* Rb2Mo(O2)4 (P21/c): ML-DFT (r2SCAN) density-of-states mass of conduction electrons 15.9 m0
* ScNb5Pt6 (C2/m): ML-DFT (r2SCAN) elastic tensor component C13 153 GPa
* Ge4H12N2O13Sr2 (P1): ML-r2SCAN + SOC valence-band spin-splitting constant 0.0678 eV Å
* C₁₄H₁₀FNO₃S (P1̄): ML-r2SCAN + SOC magnitude of the valence-band spin splitting 0.00 meV
* Ta₂RuAu (Pmma): ML-DFT (r2SCAN) min(E_non-FM) − EFM -3 meV per magnetic atom
* V₂NiPd₉ (P4/mmm): ML-DFT (r2SCAN) electrical resistivity times electron MFP 13.8 ×10⁻¹⁶ Ω m²
* In₂FePdO₆ (C2/m): ML-r2SCAN+U shifted to the HSE06 gap direct-transition absorption onset at α = 10 × 10⁴ cm⁻¹ 2.29 eV
* Sc₃Rh₂ (P4/mbm): ML-DFT (r2SCAN) σ_abs/V for a small spherical nanoparticle in water at λ = 700–1350 nm 5.22 μm²/μm³
* CsPr(SO₃)₂ (P3̄m1): ML-r2SCAN+rVV10 average volume per atom 18.4 Å3/atom
* LiCo₅ (P6/mmm): ML-DFT (r2SCAN) bulk modulus 148 GPa
* TaRh₃ (Immm): ML-DFT (r2SCAN) visible light transmission (VLT) through a 10 nm film 11.5 %
* Sr2CoBiN (Pm): ML-DFT (r2SCAN) real part of the dielectric function at 633 nm 6.8
* VGeAs (P4/nmm): ML-DFT (r2SCAN) interband contribution to ε2 at 5 eV 16.8
* Hf₄ZrZn (P4/mmm): ML-DFT (r2SCAN) lowest plasmon excitation energy 16.9 eV
* La₈Ru₃Rh (Cm): ML-DFT (r2SCAN) reflectance at 650 nm 52.4 %
* Ba₃Cu₂Zn₄ (C2/m): ML-DFT (r2SCAN) elastic tensor component C44 11.2 GPa